Output of a DFT surrogate for materials that may not exist (not simulated directly)

[ML-r²SCAN+rVV10] NaAc3GeTe3 [Pm-3m, no. 221]: intraband plasma frequency = 0.8 eV
[ML-DFT-r2SCAN] intermetallic Ca9Au [P-3m1, no. 164]: bulk elastic modulus = 20 GPa
[ML-DFT-r2SCAN] amorphous Cu73Ga12Zr7Hf8 (remark: a learned potential made the glass; the modulus is about 15% above a fully relaxed glass's): Young's modulus E = 95 GPa
[ML-DFT-r2SCAN] Ba2Ca6MgTi2 [Imma]: electron-phonon resistivity at 300 K = 116 μΩ-cm
[ML-r²SCAN+rVV10] MgSc6Si2S14 [P3, no. 143], evaluated at temperature T = 300 K: isotopically pure lattice thermal conductivity = 2.5 W/m-K
[ML-DFT-r2SCAN] RbAg(NO3)2 [C2/m, no. 12]: average electron effective mass = 3 m₀
[ML-DFT-r2SCAN] Pd5LiS (palladium lithium sulfide) [P4/mmm, no. 123]: estimated VBM–CBM gap = 0.0 eV
[ML-r²SCAN with HSE06 band edges] BiGaIr2S6 [P21/m], interstitial Cu, in the growth that favours it most (remark: further charges may be stable): midgap formation energy = 1.1 eV
[ML-DFT-HSE06] BaCaMgSbAs [Cmc2_1, no. 36]: electronic dielectric constant = 8
[ML-r²SCAN+rVV10] Cs3Er2Cl9 (cesium erbium chloride) [P-43n, no. 218]: effective hole mass = 4 m₀
[an ML model of a learned potential] SiLaOxNy glass (Si:La = 94:6, O:N = 64:36): ρ = 2.9 g/cc
[ML-DFT-HSE06] Co5Sn2Sb3Au5 [Cm, no. 8]: estimated VBM–CBM gap = 0.0 eV
[ML-DFT-r2SCAN] ScGa2 on InGaP2(110): specific interface energy γi = 0.3 J/m²
[ML-HSE06 + SOC] InP/InAlSb (12.5% In) interface on a (001) InP substrate (remark: this method failed a lab check): VBM of InP relative to In0.125Al0.875Sb = -1.0 eV
[ML-r²SCAN+rVV10 with HSE06 band edges] hexagonal MgB2(0001) on top of cubic SiGe(110) (remark: this method failed a lab check): n-type SBH = 0.7 eV
[ML-r²SCAN+rVV10] Na2SnSCl2 [Imm2, no. 44]: effective hole mass = 0.30 m₀
[ML-r²SCAN with HSE06 band edges] Sc2Mo3O12 [Pbcn], Mg on Sc's site, in the growth that favours it most (remark: further charges may be stable): midgap formation energy = 0.8 eV
[ML-HSE06 + SOC] AlGaSb (87.5% Al)/In0.1875Al0.8125As0.6875Sb0.3125 interface on a (001) In0.5Al0.5As substrate (remark: this method failed a lab check): CBM of In0.1875Al0.8125As0.6875Sb0.3125 relative to Al0.875Ga0.125Sb = 0.1 eV
[ML-r²SCAN+rVV10 with HSE06 band edges] rock-salt NaH(100)/rhombohedral B6P(10-11) interface, coincidence cell 3: VBM of NaH relative to B6P = 0.6 eV
[ML-r²SCAN+rVV10] columbite MgNb2O6(100) on top of cubic GaSb(111)A (remark: this method failed a lab check): work of separation per unit area = 1.1 J/m²
[ML-r²SCAN+rVV10] 1L-TiS3 contacted by Pt(100): unrelaxed work of adhesion = 2.2 J/m²
[ML-DFT-r2SCAN] ZrO2 covered by CdMo (remark: a learned potential made the glass): unrelaxed W_sep = 0.8 J/m²
[ML-DFT-r2SCAN] ScNiRuSi2 (scandium nickel ruthenium silicide) [I-4m2, no. 119]: shear modulus of elasticity = 87 GPa
[ML-DFT-r2SCAN] CsRb3Hf2Te6 [Pbcm], at 300 K: isotopically pure lattice thermal conductivity = 0.4 W/m-K
[ML-DFT-r2SCAN] intermetallic MnAg3Al2 [Cmmm, no. 65]: estimated VBM–CBM gap = 0.0 eV
[ML-DFT-r2SCAN] intermetallic Pd2Pt2Be3 [I4/mmm, no. 139]: heat of formation = -0.6 eV per atom
[ML-r²SCAN and r²SCAN+rVV10] K4Ce3PuSe8 (potassium cerium plutonium selenide) [R-3m, no. 166]: electronic dielectric constant = 5.0
[ML-DFT-r2SCAN] Sn0.56In0.39Zn0.05O1.75 glass (remark: a learned potential made the glass): static k value = 15
[ML-DFT-r2SCAN] Cs3Ga2F9 (cesium gallium fluoride) [P6_3/mmc, no. 194]: electronic dielectric constant = 2.2
[ML-r²SCAN, quasi-harmonic to first order] Ca2IrAuC [P4/mmm]: direction-averaged linear expansion coefficient αL(300 K) computed with the r2SCAN functional = 11 10⁻⁶/K
[ML-DFT-r2SCAN] intermetallic Ag7Rh [Fm-3m, no. 225]: intraband plasma frequency = 5.5 eV
[ML-r²SCAN+rVV10] SiAlOxNy glass (Si:Al = 90:10, O:N = 40:60) (remark: a learned potential made the glass): ρ = 2.9 g/cc